Predictions of a model fitted to DFT for materials that may not exist (not simulated directly)

When BiPtSe (P2₁3) is calculated with ML-DFT (r2SCAN), the C44 is 32.9 GPa.
When melt-quenched amorphous S₄₃As₃₀Sb₂₇ is calculated with ML-r²SCAN+rVV10 (remark: a learned potential made the glass), the mean bond distance is 2.483 angstrom.
We ran ML-DFT (r2SCAN) on Cu₃La₂Sb (Fmmm) and found that its imaginary dielectric function ε_2 (interband only) at 2 eV is 12.8.
We ran ML-DFT (r2SCAN) on La8SrPt4 (C2/m) and found that its transverse wave speed c_T is 1.33 km/s.